Surrogate-model predictions

formula & theory & remark & work of separation [J/m²] \\
\hline
Fm-3m Al(100) on Pnma PbCl2(001) & surrogate r²SCAN+rVV10 & this method failed a lab check: work of separation & 0.42 \\
Fm-3m Li2Te(110) on I41/amd CaCrO4(100) & surrogate r²SCAN+rVV10 & - & 0.68 \\
LaGaO3(110) (Pnma) on Mg2PN3(100) (Cmc21) & surrogate r²SCAN+rVV10 & - & 1.7 \\
YB4(110) (P4/mbm) on Pt2Si3(0001) (P63/mmc) & surrogate r²SCAN+rVV10 & - & 3.3 \\